Estimates, from a fitted model

Columns: ML-estimated E_g [eV]; ML-estimated bulk modulus [gigapascals]; ML-estimated melting point [kelvin]
Cd0.92Be0.08Te is 1.7 43 1229
Cs1.95K0.05AgBiBr6 is 2.1 24 822
Ga1.94Au0.06O3 is 4.5 190 1961
CsZrAgS3 is 1.8 36 1303
Ag2CdGeTe4 is 0.73 42 913
P5Pb3S10 is 2.3 27 835
Ba0.18Sr2.82GeSb2Se8 is 1.1 34 1113
KGeF3 (P21/m) is 5.1 18 576